{"compound": "KCaMgBr5", "space_group": "C2/c", "method": "ML-r2SCAN+rVV10 shifted to the HSE06 gap", "estimated blueshift of the absorption onset from the bandgap [eV]": 0.101}
{"compound": "K3Tl(TeO4)2", "space_group": "P-3m1", "method": "ML-r2SCAN shifted to the HSE06 gap", "estimated blueshift of the absorption onset from the bandgap [eV]": 0.465}
{"compound": "GaAg2YS4", "space_group": "P1, triclinic", "method": "ML-r2SCAN shifted to the HSE06 gap", "estimated blueshift of the absorption onset from the bandgap [eV]": 0.638}
{"compound": "Y2MnO8P", "space_group": "I-4m2, tetragonal", "method": "ML-r2SCAN+U shifted to the HSE06 gap", "estimated blueshift of the absorption onset from the bandgap [eV]": 0.142}
{"compound": "TlTa2O2(PO4)(P2O7)", "space_group": "P21/c", "method": "ML-r2SCAN+U shifted to the HSE06 gap", "estimated blueshift of the absorption onset from the bandgap [eV]": 0.135}
{"compound": "CoV2P4O14", "space_group": "P-1, triclinic", "method": "ML-r2SCAN+U shifted to the HSE06 gap", "estimated blueshift of the absorption onset from the bandgap [eV]": 0.065}
{"compound": "Ba2Be2O7In2", "space_group": "P-6c2, hexagonal", "method": "ML-r2SCAN shifted to the HSE06 gap", "estimated blueshift of the absorption onset from the bandgap [eV]": 0.385}
{"compound": "Pd2KSe3", "space_group": "R-3m, rhombohedral", "method": "ML-r2SCAN+rVV10 shifted to the HSE06 gap", "estimated blueshift of the absorption onset from the bandgap [eV]": 0.048}
{"compound": "HfGd2O5", "space_group": "C2/c, monoclinic", "method": "ML-r2SCAN+rVV10 shifted to the HSE06 gap", "estimated blueshift of the absorption onset from the bandgap [eV]": 0.211}
{"compound": "Ga2In2AlBP6", "space_group": "C222_1, orthorhombic", "method": "ML-r2SCAN+rVV10 shifted to the HSE06 gap", "estimated blueshift of the absorption onset from the bandgap [eV]": 0.223}
{"compound": "Pb4Sn2Ca3Cl18", "space_group": "P4_2/mbc, tetragonal", "method": "ML-r2SCAN shifted to the HSE06 gap with spin–orbit coupling", "estimated blueshift of the absorption onset from the bandgap [eV]": 0.141}
{"compound": "C9H11NOS", "space_group": "P-1, triclinic", "method": "ML-r2SCAN+rVV10 shifted to the HSE06 gap", "estimated blueshift of the absorption onset from the bandgap [eV]": 0.069}
{"compound": "ZrKCl14", "space_group": "P1, triclinic", "method": "ML-r2SCAN+rVV10 shifted to the HSE06 gap", "estimated blueshift of the absorption onset from the bandgap [eV]": 0.028}
{"compound": "InCsSb2", "space_group": "C2/c, monoclinic", "method": "ML-r2SCAN+rVV10 shifted to the HSE06 gap", "estimated blueshift of the absorption onset from the bandgap [eV]": 0.252}
{"compound": "Li7Ag7P18Ru", "space_group": "Cc, monoclinic", "method": "ML-r2SCAN shifted to the HSE06 gap", "estimated blueshift of the absorption onset from the bandgap [eV]": 0.254}
{"compound": "LiRb5Br6", "space_group": "C2/m", "method": "ML-r2SCAN+rVV10 shifted to the HSE06 gap", "estimated blueshift of the absorption onset from the bandgap [eV]": 0.032}